Machine-learning estimates, not calculations

We ran ML-estimated HSE06 on Be on C's site next to interstitial vanadium (V, which isn't a vacancy) in C (Fd-3m) and found that its E_b ((Be_C–vanadiumᵢ)× formed from Be_C′ + vanadiumᵢ•, energy released on pairing) is 4.81 eV. We ran estimated r2SCAN on the Zr interstitial in the 0 charge state in SiC (3C) and found that its migration barrier is 1.77 eV. We ran ML-HSE06 on Re on Ga's site next to interstitial Cr in wurtzite GaN (remark: shallow levels aren't counted) and found that its +2/+1 thermodynamic level (from VBM) is 1.84 eV. When the Fe-on-Zr substitution paired with one Mn atom in an interstitial position at nearest-neighbour distance in monoclinic ZrO2 (P21/c) is calculated with ML-HSE06 (remark: shallow levels aren't counted), the (+2/+1) level measured from the valence band maximum is 2 eV. When Ag at a site normally held by Hf adjacent to Ca occupying one Hf site in monoclinic HfO2 (P21/c) is calculated with ML-predicted HSE06 (remark: shallow levels aren't counted), the ε(-4/-5) referenced to the valence band edge is 2.66 eV. We ran ML-predicted HSE06 on Sn on Si's site next to a vacancy of O in alpha-quartz SiO2 (P3221) and found that its binding energy (positive if they attract) (between neutral defects) is 1.89 eV. We ran estimated HSE06 on the first-neighbour pair formed by Ag substituting for In and substitutional Sr on the Zn site in crystalline InGaZnO4, with Ga and Zn ordered in rows (remark: shallow levels aren't counted) and found that its ε(0/-1) measured down from the conduction band edge is 2.11 eV. When C substituting for O as a nearest neighbour of the Sn-on-Al substitution in sapphire (Al2O3) is calculated with ML-predicted HSE06 (remark: shallow levels aren't counted), the +3/+1 ionization level above the VBM is 2.46 eV.